Calculated results with some random noise added

Task: estimate the approximate HSE result for S at the O position adjacent to Ga at the Si position in low quartz (silica).
Answer: binding energy (positive if they attract) (Fermi level at the conduction band's bottom) 0.96 eV

Task: estimate the approximate HSE result for W at the Mo position adjacent to F at the S position in molybdenite (molybdenum disulfide) (P6₃/mmc).
Answer: binding energy (positive if they attract) (F_S(-1) + W_Mo(0) → F_S–W_Mo(-1)) -0.15 eV

Task: estimate the approximate HSE result for H at an interstitial site adjacent to Sr at the Hf position in hafnium oxide (Pca2₁).
Answer: binding energy (positive if they attract) (Fermi level at mid-gap) 0.34 eV

Task: estimate the approximate HSE result for Sr at the Zr position adjacent to Nb at the Zr position in monoclinic zirconia.
Answer: binding energy (positive if they attract) (Nb_Zr(-1) + Sr_Zr(-2) → Nb_Zr–Sr_Zr(-3)) 0.19 eV

Task: estimate the approximate HSE result for a vacant W site adjacent to O at the Se position in 2H-tungsten diselenide.
Answer: binding energy (positive if they attract) (O_Se(0) + v_W(-1) → O_Se–v_W(-1)) 0.4 eV

Task: estimate the approximate HSE result for Hf on In's site next to interstitial O in InGaZnO4 (P2/m) (an ordered alloy).
Answer: binding energy (positive if they attract) (Hf_In(+1) + O_i(+1) → Hf_In–O_i(+2)) 0.23 eV

Task: estimate the approximate HSE result for F at an interstitial site adjacent to Ca at the Ga position in gallium nitride (remark: Ca_Ga–F_i can rearrange into a lower defect; F_i can rearrange into a lower defect).
Answer: binding energy (positive if they attract) (Fermi level at the conduction band's bottom) 0.05 eV

Q: What does approximate HSE give for Y at the Al position adjacent to F at the O position in corundum (alumina)?
A: The binding energy (positive if they attract) (between neutral defects) is 0.82 eV.

Q: What does approximate HSE give for H at an interstitial site adjacent to Mg at the Ga position in gallium arsenide?
A: The binding energy (positive if they attract) (between neutral defects) is 1.77 eV.

Q: What does approximate HSE give for C at the O position adjacent to C at the O position in bixbyite indium oxide (Ia-3) (remark: C_O–C_O(+8) is lower with its parts further apart; C_O–C_O(+8) may not be converged; the host may rearrange around C_O(+4); a level of C_O–C_O may be missing)?
A: The binding energy (positive if they attract) (C_O(+4) + C_O(+4) → C_O–C_O(+8)) is -4.38 eV.

Q: What does approximate HSE give for P at the Ge position adjacent to C at the Si position in zinc-blende SiGe (modeled as an ordered alloy) (remark: C_Si–P_Ge(+1) can rearrange into a lower defect; C_Si(0) can rearrange into a lower defect)?
A: The binding energy (positive if they attract) (C_Si(0) + P_Ge(+1) → C_Si–P_Ge(+1)) is -0.34 eV.

Task: estimate the approximate HSE result for Mg at the Ga position adjacent to Al at the Ga position in β-gallium oxide.
Answer: binding energy (positive if they attract) (Al_Ga(0) + Mg_Ga(-1) → Al_Ga–Mg_Ga(-1)) 0.12 eV